trigonal BaSrFe4Se8 (P-31m) was studied in ML-PBEsol+U, where its static εr equals 16.